crystal & theory & remark & result \\
\hline
amorphous B0.6Zn0.4O1.3 on 4H-SiC & ML-r2SCAN with hybrid band edges & a learned potential made the glass; this method failed a lab check & ΔE$_{c}$ (B$_{0.6}$Zn$_{0.4}$O$_{1.3}$ relative to 4H-SiC) 0.84 eV \\
Ga$_{2}$AsP with an amorphous Sc$_{0.9}$Ta$_{0.1}$O$_{1.6}$ overlayer & ML-r2SCAN with hybrid band edges & a learned potential made the glass; this method failed a lab check & ΔE$_{c}$ (Sc$_{0.9}$Ta$_{0.1}$O$_{1.6}$ relative to Ga$_{2}$AsP) 1.50 eV \\
4H-SiC with an amorphous ScO$_{1.29}$P$_{0.14}$ overlayer & ML-r2SCAN with hybrid band edges & a learned potential made the glass; this method failed a lab check & ΔE$_{c}$ (Sc$_{1}$O$_{1.29}$P$_{0.14}$ relative to 4H-SiC) 0.58 eV \\
GaN with an amorphous Nb$_{0.9}$Zr$_{0.1}$O$_{2.45}$ overlayer & ML-r2SCAN with hybrid band edges & a learned potential made the glass; this method failed a lab check & ΔE$_{c}$ (Nb$_{0.9}$Zr$_{0.1}$O$_{2.45}$ relative to GaN) 0.80 eV \\
Si$_{3}$Ge with an amorphous Zr$_{0.9}$Y$_{0.1}$O$_{1.95}$ overlayer & ML-r2SCAN with hybrid band edges & a learned potential made the glass; this method failed a lab check & ΔE$_{c}$ (Zr$_{0.9}$Y$_{0.1}$O$_{1.95}$ relative to Si$_{3}$Ge) 1.41 eV \\
SiGe with an amorphous Be$_{0.7}$Hf$_{0.3}$O$_{1.3}$ overlayer & ML-r2SCAN with hybrid band edges & a learned potential made the glass; this method failed a lab check & ΔE$_{c}$ (Be$_{0.7}$Hf$_{0.3}$O$_{1.3}$ relative to SiGe) 2.69 eV \\
Ge with an amorphous Be$_{0.7}$Ru$_{0.3}$O$_{1.3}$ overlayer & ML-r2SCAN with hybrid band edges & a learned potential made the glass; this method failed a lab check & ΔE$_{c}$ (Be$_{0.7}$Ru$_{0.3}$O$_{1.3}$ relative to Ge) 1.52 eV \\
amorphous Si0.9Al0.1O0.43N1.01 on 4H-SiC & ML-r2SCAN with hybrid band edges & a learned potential made the glass; this method failed a lab check & ΔE$_{c}$ (Si$_{0.9}$Al$_{0.1}$O$_{0.43}$N$_{1.01}$ relative to 4H-SiC) 1.76 eV \\